Surrogate-model predictions

crystal & space group & system & method & remark & result \\
\hline
wurtzite GaN & P63mc & Mo on Ga's site next to interstitial Ga & estimated HSE06 hybrid DFT & shallow levels aren't counted & trap depth E_c − E_t (+4/+3) 2.71 eV \\
Cu2O & Pn-3m & Ba on Cu's site next to In on Cu's site & ML-estimated HSE06 hybrid DFT & - & pair binding energy for Ba_Cu[+1] + In_Cu[0] → (Ba_Cu–In_Cu)[+1] (positive if bound) 0.04 eV \\
hafnium oxide & Pca21, No. 29 & (Mg_Hf + Fe_i) complex & ML-predicted HSE06 hybrid DFT & - & pair binding energy for Mg_Hf[-1] + Fe_i[+3] → (Mg_Hf–Fe_i)[+2] (positive if bound) 2.39 eV \\
IGZO & P2/m, No. 10 & (Ge_Ga + N_O) complex, ordered alloy & ML-predicted HSE06 hybrid DFT & shallow levels aren't counted & trap depth E_c − E_t (+6/+5) 2.95 eV \\